These calculated values have been blurred a little, so none is exact

HfSiO4 (I41/amd), F_O-F_O complex by approximate HSE06 (remark: F_O–F_O(0) has rearranged away from the named sites; the host may rearrange around F_O–F_O(0)) => +2/0 thermodynamic level (from VBM) 4.99 eV
C (Fd-3m), Be_C-V_C pair by approximate HSE06 => neutral-state association energy 5.04 eV
β-Ga2O3 (C2/m), Ca_Ga-Sn_Ga pair by approximate HSE06 => binding energy with pair and constituents neutral 4.18 eV
anatase TiO2, vacancy-mediated Zr_Ti (V_Ti partner) [-4] by approximate r2SCAN (remark: The r2SCAN search in 96 sites also met a path whose top is at only about 2.0 eV) => activation energy for migration (in all three dimensions) 2.3 eV